In place of calculations or measurements, all entries below give a machine-learned model's estimate of what the named method would yield. Some random noise has been added.

Next is the In(101)/HfO2(101) (tetragonal zirconia type) junction incorporating 9.8 atoms/nm² of O (remark: not checked against measurements), where ML-estimated DFT (r2SCAN) puts the film-substrate work of separation (including relaxation, with the impurity remaining on the surface where it is more stable) at 1.2 J m⁻².
If you need the bulk-to-interface segregation energy for Sn on Si(110) with interstitial Cu at the interface (remark: an idealized interface), ML-estimated DFT (r2SCAN) gives about -1.43 eV.
Next is the Er/Si(110) heterointerface hosting substitutional Bi (remark: an idealized interface), where ML-estimated DFT (r2SCAN) puts the interface segregation energy (referenced to the dopant inside the semiconductor, negative if the best interface site attracts it) at about -2.3 eV.
This section concerns V_Si–Cu_Si in O4 Si1 Zr1 (I4₁/amd, tetragonal), whose binding energy of the complex (positive if bound) for neutral defects in ML-estimated hybrid DFT (HSE06) is 0.9 eV.
